Surrogate-model predictions

1. monoclinic HfO2 (P21/c), nearest-neighbor pair of Mn on the Hf site and a Ba_Hf substitution: ML-estimated HSE06 pair binding energy at total charge -3 0.3 eV
2. wurtzite GaN (P63mc), Br atom occupying a N site next to a Fe atom at an interstitial site: surrogate HSE06 binding energy for E_F pinned at the valence band's top -1.94 eV
3. Si (Fd-3m), As in interstitial configuration carrying total charge +3, diamond-cubic: estimated r2SCAN migration barrier 1.38 eV
4. α-quartz SiO2 (P3221), complex of one Sn atom in place of a host Si atom and interstitial C at nearest-neighbour separation: ML-predicted HSE06 (remark: shallow levels aren't counted) +1/0 charge-state transition energy above the VBM 3.11 eV
5. β-Si3N4, Na on Si's site next to interstitial Cr: surrogate HSE06 (remark: shallow levels aren't counted) transition level above valence band (+2/+1) 0.71 eV
6. 4H-SiC, one Fe atom in an interstitial position immediately neighbouring O at an interstitial site: ML-predicted HSE06 (remark: shallow levels aren't counted) +2/+1 level relative to the VBM 0.55 eV